Values estimated by a neural network for real and hypothetical materials (not simulated directly).

[ML-DFT-r2SCAN] P0.76Si0.24O2.38 glass (remark: a learned potential made the glass): low-frequency dielectric constant = 4.8
[ML-DFT-r2SCAN] amorphous Co49Y29Mg22 oxynitride with 20% N (remark: a learned potential made the glass): low-frequency dielectric constant = 16
[ML-DFT-r2SCAN] Zr0.61La0.32Ba0.07O1.77 glass (remark: a learned potential made the glass): low-frequency dielectric constant = 23
[ML-DFT-r2SCAN] amorphous Si34B28Mo28Zr10 oxide (remark: a learned potential made the glass): low-frequency dielectric constant = 6.6